Neural-network predictions for known or invented materials (not first-principles results).

With ML-r2SCAN meta-GGA, we obtain for Al2Ti3C2 (space group R-3m, #166) an average volume per atom of 13 A^3/atom.
Calculations on a neutral oxygen vacancy defect in BiYTeO6 (space group P-31c, #163) (oxygen chemical potential at its upper limit) with ML-r2SCAN+U yield a net magnetic moment change Δμ of 0.0 μB.
With ML-r2SCAN meta-GGA, we obtain for Al6Sb6WO20 (space group C2, #5) (for T = 300 K) a lattice thermal conductivity at a grain size of 100 nm of 3.0 W/m·K.
Calculations on Rh6PtCoLa4 (space group P63/mmc, #194) with ML-r2SCAN meta-GGA yield a solar absorptance of an opaque sample of 40 %.